Machine-learning estimates, not calculations

* P6_3/mmc Sm(0001) covered by P-6m2 MoP(10-10): surrogate r²SCAN+rVV10 work of interfacial separation 3.45 J m⁻²
* P63/m Nb3S4(10-10) on F-43m ZnTe(110): surrogate r²SCAN+rVV10 (remark: this method failed a lab check: work of separation) work of interfacial separation 0.83 J m⁻²